Machine-learning estimates, not calculations

BaAgSb(0001) grown on Sr4As2O(101) | ML-r²SCAN+rVV10 | ideal work of separation: 1.05 J/m²
WP2(010) grown on NbGe2(10-11) | ML-r²SCAN+rVV10 | ideal work of separation: 2.17 J/m²
P4/mmm TaRu(101) on I4/mmm Nd2O2Te(103) | ML-r²SCAN+rVV10 (remark: this method failed a lab check: work of separation) | ideal work of separation: 1.88 J/m²
SrPd5(10-10) grown on YB6(110) | ML-r²SCAN+rVV10 | ideal work of separation: 3.3 J/m²
MgS(100) grown on CaWO4(001) | ML-r²SCAN+rVV10 | ideal work of separation: 1.1 J/m²
ThTe(111) grown on K2SiF6(111) | ML-r²SCAN+rVV10 (remark: this method failed a lab check: work of separation) | ideal work of separation: 0.71 J/m²
I4/mcm Ni2B(101) on Fm-3m YPo(100) | ML-r²SCAN+rVV10 | ideal work of separation: 2.37 J/m²
Ti2O(0001) grown on B13C2(0001) | ML-r²SCAN+rVV10 | ideal work of separation: 6.08 J/m²
P63/mmc WS2(0001) on I4122 CdAs2(100) | ML-r²SCAN+rVV10 | ideal work of separation: 0.44 J/m²
PbBrF(001) grown on Ga4GeO8(20-1) | ML-r²SCAN+rVV10 | ideal work of separation: 0.39 J/m²
AlSb(110) grown on cubic GeTe(110) | ML-r²SCAN+rVV10 | ideal work of separation: 0.9 J/m²
In(101) on BN(0001) (layered boron nitride structure) | ML-r²SCAN+rVV10 (remark: this method failed its lab check) | ideal work of separation: 0.27 J/m²
Sc(0001) on CoSi2(110) (fluorite structure) | ML-r²SCAN+rVV10 (remark: this method has passed no lab check, and failed one on pairs that react) | ideal work of separation: 4.26 J/m²
Pm-3m ScRh3(100) on Fm-3m LaMg3(111) | ML-r²SCAN+rVV10 | ideal work of separation: 3.65 J/m²
Ba3W2O9(01-12) grown on ZnTe(110) | ML-r²SCAN+rVV10 | ideal work of separation: 0.49 J/m²
P6/mmm AlB2(10-11) on P6/mmm YGa2(0001) | ML-r²SCAN+rVV10 | ideal work of separation: 2.58 J/m²
PrB6(111) grown on Lu(0001) | ML-r²SCAN+rVV10 | ideal work of separation: 2.93 J/m²
FeF2(110) grown on CuCrO2(1-102) | ML-r²SCAN+rVV10 | ideal work of separation: 1.14 J/m²
Ag3Sn(100) grown on CsAgO(100) | ML-r²SCAN+rVV10 (remark: this method failed a lab check: work of separation) | ideal work of separation: 0.59 J/m²
Cr3C2(001) grown on ScAlO3(001) | ML-r²SCAN+rVV10 (remark: this method failed a lab check: work of separation) | ideal work of separation: 2.12 J/m²
F-43m AlAs(111)A on F-43m GaP(111)B | ML-r²SCAN+rVV10 | ideal work of separation: 2.79 J/m²
TaC(100) grown on HfIr3(100) | ML-r²SCAN+rVV10 | ideal work of separation: 3.98 J/m²
TaIr3(110) grown on LaPt2(110) | ML-r²SCAN+rVV10 | ideal work of separation: 4.63 J/m²
La10Si8O3(10-10) grown on Pt(111) | ML-r²SCAN+rVV10 | ideal work of separation: 4.01 J/m²
SrHg(100) grown on Gd2BiO2(001) | ML-r²SCAN+rVV10 | ideal work of separation: 2.56 J/m²
Pm-3m VIr3(100) on Cm AlGa3N4(010) [wurtzite (11-20)] | ML-r²SCAN+rVV10 (remark: this method failed a lab check: work of separation) | ideal work of separation: 4.19 J/m²
YIr2(100) grown on Au(110) | ML-r²SCAN+rVV10 | ideal work of separation: 3.51 J/m²
Cmcm YSi(010) on F-43m CuCl(111)A | ML-r²SCAN+rVV10 (remark: this method failed a lab check: work of separation) | ideal work of separation: 1.75 J/m²
Ag2F(01-11) grown on CdGeAs2(101) | ML-r²SCAN+rVV10 (remark: this method failed a lab check: work of separation) | ideal work of separation: 0.81 J/m²
P-3m1 Ti2O(01-11) on P-3m1 Ge2As2Te5(0001) | ML-r²SCAN+rVV10 (remark: this method failed a lab check: work of separation) | ideal work of separation: 1.54 J/m²
Pm-3m AuZn(100) on Pnma TiSi(210) | ML-r²SCAN+rVV10 | ideal work of separation: 2.24 J/m²
Fm-3m NaCl(110) on F-43m BeTe(110) | ML-r²SCAN+rVV10 | ideal work of separation: 0.71 J/m²